## Fe₆DyCe₁₀B₁₄ [#63]
ML-r2SCAN, quasi-harmonic to first order results
mean linear thermal expansion coefficient at room temperature from r2SCAN: 8.9 ×10⁻⁶ K⁻¹

## AcTeI [#166]
ML-DFT-HSE06 results
estimated electronic band gap: 2.81 eV